Formula & Space group & System & Functional & Result \\
\hline
monoclinic Rb$_6$Si$_2$O$_7$ & P2$_1$/c & at T = 300 K & ML-r²SCAN & isotopically pure lattice thermal conductivity 0.70 W/(m K) \\
verbeekite (palladium diselenide) & - & - & ML-r²SCAN & mean lattice thermal conductivity with one isotope of each element at 300 K by the Boltzmann equation in r2SCAN 9.5 W/(m K) \\
tetragonal BaCa$_7$B$_{16}$C$_{16}$ & I4/mcm & - & ML-r²SCAN & mean lattice thermal conductivity with one isotope of each element at 300 K by the Boltzmann equation in r2SCAN 22.2 W/(m K) \\
trigonal La$_3$Ti$_7$Cu$_9$Sn$_3$O$_{38}$ & P321 & at T = 300 K & ML-r²SCAN & isotopically pure lattice thermal conductivity 3.9 W/(m K) \\
Rb4Sc4CuAg3Cl24 & C2 & at 300 K & ML-r2SCAN+rVV10 & isotopically pure lattice thermal conductivity 0.43 W/(m K) \\
monoclinic CsNd$_2$NbO$_6$ & C2/c & at T = 300 K & ML-r²SCAN & isotopically pure lattice thermal conductivity 2.83 W/(m K) \\
Ti11Be2Ni11O40 & P-1 & at 300 K & ML-r2SCAN+U & isotopically pure lattice thermal conductivity 7.8 W/(m K) \\
triclinic ZnNiP$_2$O$_7$ & P-1 & at T = 300 K & ML-r2SCAN+U & isotopically pure lattice thermal conductivity 3.7 W/(m K) \\
AgCuCdCTe4 & I-4 & at 300 K & ML-r2SCAN+rVV10 & isotopically pure lattice thermal conductivity 1.12 W/(m K) \\
monoclinic magnesium niobate & C2/c & temperature: 300 & ML-r²SCAN & mean lattice thermal conductivity with one isotope of each element at 300 K by the Boltzmann equation in r2SCAN 4.9 W/(m K) \\
triclinic CsKSiTeS$_2$ & P-1 & - & ML-r2SCAN+rVV10 & mean lattice thermal conductivity with one isotope of each element at 300 K by the Boltzmann equation in r2SCAN 0.45 W/(m K) \\
orthorhombic BaZnMgSe$_3$ & Pnma & at T = 300 K & ML-r2SCAN+rVV10 & isotopically pure lattice thermal conductivity 1.52 W/(m K) \\
CdIrF6 & R-3 & at 300 K & ML-r²SCAN & isotopically pure lattice thermal conductivity 2.45 W/(m K) \\
monoclinic MgV$_2$Zn$_7$GeS$_8$O$_5$ & C2/c & - & ML-r²SCAN & mean lattice thermal conductivity with one isotope of each element at 300 K by the Boltzmann equation in r2SCAN 5.0 W/(m K) \\
trigonal CaTc$_2$O$_8$ & P-3m1 & at T = 300 K & ML-r²SCAN & isotopically pure lattice thermal conductivity 1.37 W/(m K) \\
monoclinic Y$_{11}$MnGa$_{20}$O$_{48}$ & C2 & at T = 300 K & ML-r²SCAN & isotopically pure lattice thermal conductivity 4.3 W/(m K) \\